Estimates, from a fitted model

For each compound: ML-estimated work function φ [eV]; ML-estimated incompressibility [GPa]; ML-estimated shear modulus [GPa]; ML-estimated energy of formation [eV/atom]
Gd3V3Si2O16 5.23 131 54 -3.13
Sr3HfFe4O11 4.25 141 68 -2.59
Xe0.96Zn0.04 3.70 4.46 1.94 -0.56
SnEuS2 3.85 47.4 26.3 -1.47
LiBi0.16Sb0.84Te2 4.79 29.2 15.5 -0.51
SrCuBrF 4.43 48.3 22.5 -2.31
Nb2Tl4Te11 4.67 22.4 10.2 -0.31
YbGe4 4.13 73 39.4 -0.35
BaCo2Sb2 3.55 56 33.3 -0.47
Fe0.6365Co0.0335Se2 4.90 48.6 30.8 -0.30
Mn3Al3Si7 4.52 143 103 -0.27
CsNd2RbSe4 3.94 36.0 21.2 -1.97
Rb4CdI6 4.08 10.9 5.5 -1.48
Ca3Er3Ga2P7 3.95 68 42.6 -1.28
Mg2SnSe4 5.12 42.9 22.5 -1.01
Ag7S4 5.16 67 16.6 -0.10
ErAg5PdCl10 5.68 29.8 7.6 -1.05
CsCd4Ga5Se12 4.99 31.7 16.6 -0.80
Mn0.39Cr0.61P (Pnma) 4.57 124 104 -0.61
Tb0.1Ce0.9B6.2 2.67 173 113 -0.54
TeSbBr 5.12 22.9 11.4 -0.33
Pr2Zr5 (C2/c) 3.20 62 25.0 -0.06
Zn1.44Sn0.56O2 4.98 83 33.8 -1.62
VPt5 5.40 259 93 -0.22
NaRu2As2 2.69 70 37.1 -0.42
LiSbS0.5Te1.5 4.75 27.3 13.5 -0.56
As2Te2O 4.88 28.7 16.2 -0.37
InSeBr 5.12 19.9 10.3 -0.82
La0.54Sr0.46B6 2.62 171 149 -0.47
Nd0.92Ce0.08 3.16 32.0 16.1 -0.05
Co2S 4.76 154 66 -0.32
MgN12 5.31 11.9 6.6 0.39